Neural-network predictions for possibly hypothetical materials:

* amorphous Ge45Si6Se49: ML-r2SCAN+rVV10 (remark: a learned potential made the glass) density 4.60 g/cm^3
* Cs7Eu3Os8Pt7O49 in R3m: ML-r²SCAN shear modulus G 29.4 GPa
* CeZr3O8 in I-42m: ML-r²SCAN B0 190 GPa
* CrMn2AgN in P4/mmm: ML-r²SCAN B0 126 GPa
* Ba2PdCu in P2_1/m: ML-r²SCAN plasma energy ħω_p 3.25 eV
* Ba2ZnAs2 in Ibam: ML-r2SCAN and r2SCAN+rVV10 ε_inf 9.0
* a-SiO2/a-HfO2 heterostructure with a ternary oxide interlayer of 75 cation% Pr and 25 cation% Sc: ML-r²SCAN (remark: a learned potential made the glass; this method failed a lab check; the HfO2 is largely crystalline) Vt shift -0.518 V
* Pb2Zr3O8 in C2/m: ML-GW (G₀W₀@r2SCAN) estimated bandgap 4.35 eV
* Ti2Ni2Pt in P4/mbm: ML-r²SCAN shear modulus G 88 GPa
* I4/mcm CoSn2(100) on P-4m2 Ga2AsP(100) [zincblende (110)]: ML-r2SCAN+rVV10 with HSE06 band edges (remark: this method failed a lab check) electron injection barrier 1.13 eV
* SmBN2 in P2_1: ML-r²SCAN isotopically pure average lattice thermal conductivity at 300 K (r2SCAN, BTE) 5.9 W/mK
* MoGa3 in R-3m: ML-r²SCAN room-temperature resistivity 39.4 uOhm cm
* Ge3N4 (germanium(IV) nitride) in Cm: ML-HSE estimated bandgap 3.31 eV
* Ca2Na2HfS5 in C2/m, (3 1 -1) surface plane, from the bulk band edges: ML-HSE IP 5.45 eV
* La5PdAg2 in P-6m2: ML-r²SCAN (remark: without LO-TO splitting) ω_max(Γ) 131 cm^-1
* HfNi2Si2 on CdSe(10-10): ML-r2SCAN with HSE06 band edges (remark: this method failed a lab check) electron injection barrier -0.09 eV
* GdSi2/α-Ga2O3(0001) stack: ML-r2SCAN with HSE06 band edges (remark: this method failed a lab check; 4f levels left out) electron injection barrier 0.22 eV
* amorphous 67.5SiO2·27.2Al2O3·5.3Sc2O3: ML-HSE (remark: a learned potential made the glass) estimated bandgap energy with band tails included 5.65 eV
* Li2SbO3 in Fddd: ML-r²SCAN shear modulus G 54 GPa
* LaAu2Sb in Cmcm: ML-r²SCAN B0 86 GPa
* a-Ba2Nd2O5/Si3Ge interface: ML-r2SCAN with hybrid band edges (remark: a learned potential made the glass; this method failed a lab check; 4f levels left out) conduction-edge offset (barrier for electrons) 1.36 eV
* BiGeTe3 in R-3, P on Ge's site: ML-HSE (remark: further charges may be stable) donor level (+/0) above Ev 0.73 eV
* double perovskite Ca2ScTaO6, (1 0 0) surface plane: ML-r²SCAN specific surface energy 1.41 J/m²
* Pm-3m FeCo(110) on P-42m AgIn5Se8(001): ML-r2SCAN+rVV10 (remark: this method failed a lab check) work of interfacial separation 1.60 J/m²